Predictions of a model fitted to DFT for real and hypothetical materials (not simulated directly):

| Compound | Symmetry | Case | Theory | WF [eV] |
|---|---|---|---|---|
| VReSb4 | P2/m | (101) surface | ML-r²SCAN | 4.57 |
| (20-21)-oriented hexagonal YPd₃HgPb₄ surface | P6/mmm, hexagonal | - | ML-r²SCAN | 3.91 |